Please note that all values here are machine-learned estimates of the indicated method's results, not actual calculations or measurements. Some random noise has been added.

Method: ML-r2SCAN; property: segregation energy; structure: a substitutional Be atom at the buried interface of amorphous Hf0.9Si0.1O1.45N0.36-covered SiGe(001) (remark: an idealized interface; a learned potential made the glass); value: -1.53 eV.
Estimated dopant segregation energy for an interstitial C atom placed at the NiAs-on-SiGe(001) interface (remark: an idealized interface) (ML-r2SCAN): -1.78 eV.
The ML-r2SCAN data give the segregation energy (final minus initial energy as the dopant leaves the semiconductor interior for the best interface site) for Be at a site normally held by Si placed at the PdSi-on-SiGe(110) interface (remark: an idealized interface) as about -1.3 eV.
For a system consisting of an extra Cl atom between lattice sites at the boundary between Ge(001) and a film of amorphous Sc0.9Si0.1O1.55 (remark: an idealized interface; a learned potential made the glass), the ML-r2SCAN segregation energy (best interface site versus semiconductor bulk, negative values favour pile-up) is -2.9 eV.
Modelling P at a site normally held by Ge placed at the YC2-on-Ge(111) interface (remark: an idealized interface) with ML-r2SCAN, one finds that the segregation energy (dopant energy at the best interface site minus that inside the semiconductor) is about -1.4 eV.
The dopant segregation energy (positive if the dopant prefers the semiconductor interior to every interface site) that ML-r2SCAN assigns to interstitial C at the SiGe(001) face beneath a layer of ZrGe2 (C49) (remark: an idealized interface) is -1.87 eV.
Based on ML-r2SCAN, the segregation energy (dopant energy at the best interface site minus that inside the semiconductor) for an interstitial Mo atom at the interface of amorphous Lu0.8Ti0.2O1.6 on Si(001) (remark: an idealized interface; a learned potential made the glass) is estimated at 0.17 eV.
With ML-r2SCAN, the segregation energy (minimum dopant energy over interface sites minus its energy within the semiconductor) for In at a site normally held by Si at the plane of contact between Rh2Sn and Si(111) (remark: an idealized interface) is about -1.4 eV.
We report the ML-r2SCAN interfacial segregation energy for the Fe_i defect in the interfacial region of TiB2 (AlB2 type)/Si(111) (remark: an idealized interface) as about -2.49 eV.
[ML-r2SCAN] The interfacial dopant segregation energy for an extra Zr atom between lattice sites in the interfacial region of amorphous ScTaO4/Si(001) (remark: an idealized interface; a learned potential made the glass) is about -0.7 eV.
The ML-r2SCAN functional places the segregation energy for an extra Mo atom between lattice sites sitting between the Ta2AlC (MAX phase) film and the Si(111) surface (remark: an idealized interface) at -2.5 eV.
Method: ML-r2SCAN; property: dopant segregation energy (positive if the dopant prefers the semiconductor interior to every interface site); structure: one Au atom in an interstitial position at the interface of Ge(110) with an overlayer of V (remark: an idealized interface); value: -2.4 eV.
For the best-site segregation energy of N substituting for Si at the interface that Si(110) forms with Pd (fcc) (remark: an idealized interface), ML-r2SCAN yields -2.39 eV.
Estimated minimum segregation energy (interface minus semiconductor interior, at the most favourable site) for Co at an interstitial site at the SiGe(110) face beneath a layer of Nb3Ge (A15) (remark: an idealized interface) (ML-r2SCAN): -2.2 eV.
